Properties predicted by machine learning.

Crystal	Symmetry	System	Functional	Remark	Result
calcium scandium hafnium oxide CaSc2HfO6	R3	-	ML-r²SCAN0	-	estimated band gap 7.5 eV
non-crystalline Si0.59Sr0.41O1.59	-	-	ML-HSE06 hybrid DFT	a learned potential made the glass	estimated Eg including tail states 5.4 eV
SiAsO3	R-3	neutral O vacancy, O-rich	ML-r²SCAN+rVV10	-	energy of formation 4.9 eV
Pr2MoO6	C2/c	Mo and Pr on each other's sites, charge: 0	ML-r2SCAN meta-GGA	-	total energy change on exchanging the positions of two nearby atoms 3.3 eV
Sr2Ir3 intermetallic	Cmce	(100) surface	ML-RPBE	-	RPBE-calculated nitrogen adsorption energy ΔE_N* -0.3 eV
PbTi0.5Zr0.5O3/Pb0.5Ca0.5SnO3 heterojunction, (001) orientation, at the in-plane lattice constant of SrTiO3	-	-	an ML model of a dielectric-dependent hybrid with spin–orbit coupling	this method failed a lab check	Ec(Ca0.5Pb0.5SnO3) - Ec(PbZr0.5Ti0.5O3) 0.3 eV
zinc aluminum sulfide ZnAl2S4	Cmc21	-	ML-r²SCAN+rVV10	without LO-TO splitting	highest-frequency Γ mode without LO–TO splitting 499 1/cm
Mo3Cu8 intermetallic	C2/m	-	ML-r2SCAN meta-GGA	-	unscreened plasma frequency 3.9 eV
Al0.125Ga0.875As0.8125P0.1875/Zn0.25Cd0.25Mg0.5S heterojunction, (001) orientation, at the in-plane lattice constant of InP	-	-	ML-HSE06 with spin–orbit coupling	this method failed a lab check	Ec(Zn0.25Cd0.25Mg0.5S) - Ec(Al0.125Ga0.875As0.8125P0.1875) 0.2 eV
MoLi2S4 bilayer	-	-	ML-r²SCAN+rVV10	this method failed a lab check	work of adhesion (Wad) 0.20 J/m²
CaVRh2	P4/mmm	-	ML-r2SCAN meta-GGA	-	unscreened plasma frequency 3.6 eV
C14H14Cl2Zr	C2/c	-	ML-r²SCAN+rVV10	-	heat of formation -0.2 eV per atom
barium niobium oxide Ba2Nb2O7	Cmc21	substitutional N on the O site (NO), Δμ at the growth limit of lowest defect ΔHf	ML-r²SCAN with HSE06 band edges	further charges may be stable	energy of defect formation with the Fermi level at the gap centre 2.3 eV
amorphous La39Si32Ta29 oxynitride with 34% N	-	-	ML-r2SCAN meta-GGA	a learned potential made the glass	per-atom formation energy -2.6 eV per atom
F in Ag at 550 K	-	-	ML-r2SCAN meta-GGA	-	free energy of solute segregation to grain boundaries -0.6 eV
hafnium tantalum cobalt silicide Hf2Ta4Co6Si	R-3m	(10-14) surface	ML-RPBE	-	RPBE-calculated hydrogen adsorption energy ΔE_H* -0.8 eV
Be solute in Al at 500 K	-	-	ML-r2SCAN meta-GGA	-	free energy of solute segregation to grain boundaries -0.4 eV
Ga0.8125In0.1875As/GaP0.3125As0.6875 heterojunction, (001) orientation, at the in-plane lattice constant of GaAs	-	-	ML-HSE06 with spin–orbit coupling	this method failed a lab check	Ec(GaAs0.6875P0.3125) - Ec(In0.1875Ga0.8125As) 0.4 eV
NaSrBO3	C2/m	-	ML-HSE06 hybrid DFT	-	estimated band gap 5.5 eV
BiSc0.5Al0.5O3/Pb0.5Sr0.5SnO3 heterojunction, (001) orientation, at the in-plane lattice constant of LSAT	-	-	an ML model of a dielectric-dependent hybrid with spin–orbit coupling	this method failed a lab check	Ec(Sr0.5Pb0.5SnO3) - Ec(BiAl0.5Sc0.5O3) -0.1 eV
film of Bi(0001) on Si2N2O(110) (sinoite structure)	-	-	ML-r²SCAN+rVV10	this method failed a lab check	separation work 0.5 J/m²
CoGa3/CdS(10-10) Schottky junction	-	-	ML-r2SCAN meta-GGA	-	areal energy density of the interface 0.7 J/m²
nickel indium gallium oxide NiInGaO4	Imma	-	ML-r²SCAN+U	-	heat of formation -1.8 eV per atom
Ba2AsBr	R-3m	-	ML-G0W0 with spin-orbit coupling	-	estimated band gap 2.1 eV
cesium potassium ruthenium oxide Cs2K2RuO4	C2/m	-	ML-r²SCAN, with HSE06's ε∞	-	ε(0) 9
NaTlCaLu4O8	P2/c	-	ML-r2SCAN meta-GGA	-	mh* 1.4 m₀
cerium palladium arsenide CePdAs	P63/mmc	(10-10) surface	ML-r2SCAN meta-GGA	-	work function Φ 3.3 eV
non-crystalline Se0.59Ge0.21As0.2	-	-	ML-r²SCAN+rVV10	a learned potential made the glass	energy of formation ΔEf -0.1 eV per atom
rhodium germanide Rh6Ge	Cc	-	ML-r2SCAN meta-GGA	-	heat of formation -0.1 eV per atom
LaI2 bilayer	-	-	ML-r²SCAN+rVV10	this method failed a lab check	work of adhesion (Wad) 0.21 J/m²
TbFe4Ge2	P42/mnm	(001) surface	ML-r2SCAN meta-GGA	-	γ_surf 1.7 J/m²
K3Mo2O8	C2/m	interstitial K	ML-HSE06 hybrid DFT	further charges may be stable	(+/0) CTL above the VBM 2.7 eV